## BaSrZn₂O₂Te₂ in P3m1, Sr-site Li (LiSr)
ML-DD-RSH-CAM results
remark: further charges may be stable
transition level above valence band (0/-1): 0.49 eV